{"compound": "Cs₂Sr₃Ga₂Sb₂As₄O₂₂", "space_group": "P-3, No. 147", "method": "ML-r2SCAN + spin-orbit coupling", "valence-band spin splitting [meV]": 0.0}
{"compound": "RbTaTcC3BrO6", "space_group": "I-43m", "method": "ML-r2SCAN + spin-orbit coupling", "valence-band spin splitting [meV]": 0.3}
{"compound": "C9H6F3NOS", "space_group": "P21", "method": "ML-r2SCAN + spin-orbit coupling", "valence-band spin splitting [meV]": 0.0}
{"compound": "KAlSi", "space_group": "P-6m2, No. 187", "method": "ML-r2SCAN + spin-orbit coupling", "valence-band spin splitting [meV]": 0.0}